* Al0.125Ga0.875As/In0.8125Ga0.1875As on GaAs(001): ML-HSE06+SOC (remark: this method failed a lab check) hole barrier from the first layer into the second -0.35 eV
* CdZnSi$_{2}$As$_{4}$ in I$\bar{4}$, #82: ML-DFT-r2SCAN static permittivity 13.2
* amorphous Sb27Ge16Ga23Se34: ML-r²SCAN with HSE06's shift (remark: a learned potential made the glass; this method failed a lab check) predicted Tauc gap 0.59 eV
* Lu2O3 in Ia-3, Ni on Lu's site: ML-r²SCAN with HSE06 band edges (remark: further charges may be stable) transition level above valence band (0/-1) 1.77 eV
* amorphous Si81Al19 oxide: an ML model of a learned potential density 2.25 g/cm³
* VCoBe$_{9}$Si$_{2}$ in I4/mcm, #140: ML-DFT-r2SCAN energy of formation -0.14 eV per atom
* amorphous Si59K30Mg11 oxide: ML-r²SCAN with HSE06's shift (remark: a learned potential made the glass; this method failed a lab check) predicted Tauc gap 5.93 eV
* Li$_{2}$Mg$_{4}$Bi$_{2}$Se$_{3}$S$_{5}$ in Pna2$_{1}$, #33: ML-r²SCAN+rVV10 shear modulus 18.8 GPa
* Be/N-terminated diamond(001): ML-DFT-r2SCAN interface energy 1.78 J/m²
* YSb on InP(001): ML-DFT-r2SCAN interface energy -0.09 J/m²
* Ta$_{3}$Sb/ZnO(000$\bar{1}$): ML-DFT-r2SCAN interface energy -1.89 J/m²
* ordered AgTe$_{0.5}$Se$_{1.5}$ in P2$_{1}$/c, #14: ML-DFT-r2SCAN energy of formation -0.08 eV per atom
* Sc$_{5}$Si$_{3}$/Ga$_{2}$AsSb(110): ML-DFT-r2SCAN interface energy -0.23 J/m²
* Be$_{20}$Bi$_{3}$BN$_{4}$O$_{20}$ in C2, #5: ML-DFT-r2SCAN predicted band gap 2.38 eV
* TiH$_{2}$/SiGe(001): ML-DFT-r2SCAN interface energy 1.13 J/m²
* KMg$_{4}$SbTe$_{3}$ in Pm, #6: ML-DFT-r2SCAN mean electron mass 0.28 electron masses
* strontium peroxide (SrO$_{2}$) in I4/mmm, #139, (001) slab: ML-DFT-r2SCAN ionization potential 5.08 eV
* a-Lu$_{0.5}$B$_{0.5}$O$_{0.91}$N$_{0.39}$/GaN: ML-r²SCAN with hybrid band edges (remark: a learned potential made the glass; this method failed a lab check) electron barrier 2.25 eV
* amorphous Mg$_{0.37}$Si$_{0.34}$Sc$_{0.29}$O$_{1.485}$: an ML model of a learned potential density 3.04 g/cm³
* Ru(0001) on TiO$_{2}$(001) (anatase structure): ML-r²SCAN+rVV10 with HSE06 band edges electron barrier 0.42 eV
* Cs$_{2}$In$_{4}$O$_{7}$(10$\bar{1}$1) surface in P$\bar{3}$1m, #162: ML-r²SCAN+rVV10 ionization potential 4.43 eV
* Sr$_{7}$Mg$_{3}$As$_{14}$Pd$_{7}$Pt$_{12}$ in P2$_{1}$/c, #14: ML-DFT-HSE06 predicted band gap 0.00 eV
* Hf$_{9}$W$_{4}$Co in R3m, #160: ML-DFT-HSE06 predicted band gap 0.00 eV
* Mg$_{3}$MoN$_{4}$ in P1, #1: ML-DFT-r2SCAN static permittivity 10.9